| crystal | space group | functional | r.m.s. Fermi speed [×10⁵ m/s] |
|---|---|---|---|
| V7Al4 | P-6m2 | ML-r²SCAN | 1.8 |